## tetragonal Na₂V₅S₁₀ (P4₂/mnm)
ML-HSE06 results
predicted band gap: 0.70 eV

## cubic MgAl₂O₄(110) covered by cubic NaCl(110), fit 2
ML-r²SCAN+rVV10 with HSE06 band edges results
valence offset (film less substrate): -0.45 eV

## monoclinic C₃H₁₂GaP (P2₁/m)
ML-r²SCAN results
remark: without LO-TO splitting
highest zone-center phonon frequency: 3227 cm-1

## orthorhombic silver zinc tin sulfide (Ag₂ZnSnS₄) (Pmn2₁), vacant Sn site
ML-HSE06 results
remark: further charges may be stable
transition level above valence band (0/-1): 1.10 eV

## tetragonal ordered Cs₂Te₀.₅S₀.₅ (P4/mmm)
ML-r²SCAN and r²SCAN+rVV10 results
electronic permittivity: 3.38

## triclinic Cr₁₂Ta₃GeO₂₈ (P1)
ML-HSE06 results
predicted band gap: 2.78 eV

## PuO2(NO3) (Imm2)
ML-r²SCAN results
remark: without LO-TO splitting
highest zone-center phonon frequency: 1497 cm-1

## Al3Ti4PdPt3In3Sn (Cm)
ML-HSE06 with spin-orbit coupling results
predicted band gap: 0.74 eV

## monoclinic Ba₅B₄O₁₀F₂ (C2/c)
ML-HSE06 results
predicted band gap: 6.10 eV

## orthorhombic LiC(101) covered by cubic BaSnO₃(110)
ML-r²SCAN+rVV10 with HSE06 band edges results
valence offset (film less substrate): -0.20 eV

## orthorhombic CdAl₂SnN₄ (Pmn2₁), temperature: 300
ML-r²SCAN+rVV10 results
mean lattice thermal conductivity with one isotope of each element at 300 K by the Boltzmann equation in r2SCAN: 41 W/(m K)

## monoclinic Y₃SiTe₂ (C2/m)
ML-r²SCAN results
formation energy: -1.43 eV/atom

## tetragonal BeHgSn₂P₄ (I4̄)
ML-r²SCAN results
electronic permittivity by r2SCAN: 11.8

## InSb (P63mc), interstitial In
an ML model of the study of a defect (r²SCAN+rVV10, against HSE06's band edges) results
remark: further charges may be stable
defect's formation energy in mid-gap, under the growth that favours it: 1.01 eV

## Tl3FeBi4O16 (I41md), O and Bi on each other's sites, charge: 0
ML-r²SCAN results
energy to exchange two nearby atoms: 4.94 eV

## tetragonal CaPtMgSn₂ (P4/nmm), Pt–Mg exchange defect, charge: 0
ML-r²SCAN results
energy to exchange two nearby atoms: 1.25 eV

## tetragonal zinc silicon arsenide (ZnSiAs₂) (I4̄2d)
ML-r²SCAN results
static dielectric constant: 12.6

## Al₀.₀₆₂₅Ga₀.₉₃₇₅As₀.₀₆₂₅Sb₀.₉₃₇₅/InₓAl₁₋ₓAs (x = 0.8125) heterostructure on InP(001)
ML-HSE06 + SOC results
remark: this method failed a lab check
electron barrier from the first layer into the second: -0.77 eV

## Ca₂In/GaN(0001) contact
ML-r²SCAN with HSE06 band edges results
remark: this method failed a lab check
electron barrier: 1.08 eV

## monoclinic Be₃Al₂N₄ (C2/c), neutral vacant Al site, Al-rich
ML-r²SCAN results
formation energy: 7.60 eV

## trigonal WN₂H₂ (P3̄m1), (0001) face
ML-r²SCAN results
work function: 2.37 eV

## triclinic Sr₁₃Mg₂ (P1̄)
ML-r²SCAN results
plasma frequency: 2.00 eV

## hexagonal LaZnTl (P6₃/mmc)
ML-r²SCAN results
formation energy: -0.47 eV/atom

## monoclinic Ba₂Pt₃Se₃O₁₄ (C2/m)
ML-r²SCAN results
mean electron effective mass: 2.09 m_e